ML-HSE06+SOC predicts that the CdS1−xSex (x = 0.1875)–HgxZn1−xS (x = 0.6875) heterointerface, strained to AlAs0.875P0.125 (001) (remark: this method failed a lab check) has a conduction band offset (second layer relative to the first layer) of -0.59 eV.
ML-HSE06+SOC predicts that the InxGa1−xAs (x = 0.75)–InxAl1−xP (x = 0.3125) heterointerface, strained to GaAs (110) (remark: this method failed a lab check) has a conduction band offset (second layer relative to the first layer) of 0.56 eV.
ML-HSE06+SOC gives the InxGa1−xP (x = 0.5)–Zn0.125Mg0.875S0.0625Se0.9375 heterointerface, strained to GaAs (001) (remark: this method failed a lab check) a conduction band offset (second layer relative to the first layer) of 0.23 eV.
ML-HSE06+SOC predicts that the InAs1−xPx (x = 0.3125)–InxAl1−xAs (x = 0.3125) heterointerface, strained to GaAs (110) (remark: this method failed a lab check) has a conduction band offset (second layer relative to the first layer) of 0.60 eV.
ML-HSE06+SOC predicts that the In0.0625Al0.75Ga0.1875N–GaN heterointerface, strained to GaN (10−10) (remark: this method failed a lab check) has a conduction band offset (second layer relative to the first layer) of -0.56 eV.
ML-HSE06+SOC gives the GaAs1−xSbx (x = 0.9375)–AlSb heterointerface, strained to InP (001) (remark: this method failed a lab check) a conduction band offset (second layer relative to the first layer) of -0.03 eV.
ML-HSE06+SOC predicts that the Al0.0625Ga0.9375As0.4375P0.5625–GaAs heterointerface, strained to In0.3125Ga0.6875As (110) (remark: this method failed a lab check) has a conduction band offset (second layer relative to the first layer) of -0.22 eV.
ML-HSE06+SOC gives the Si1−xGex (x = 0.9375)–Ge heterointerface, strained to Ge (001) (remark: this method failed a lab check) a conduction band offset (second layer relative to the first layer) of 0.00 eV.